Estimates, from a fitted model

Columns: ML-estimated bulk modulus [gigapascals]; ML-estimated Debye θ [K]
CaMgC1.5Si0.5O6 = 99 578
Cr2GeO4 = 133 496
NbC0.9158Si0.0482 = 281 743
tricobalt nitride = 207 429
CuTi(GeO3)3 = 105 489
Al4HoMo = 114 467
Zr0.9Pd0.1Se2 (P-3m1, No. 164) = 39.3 214
RbIn3 = 24.5 160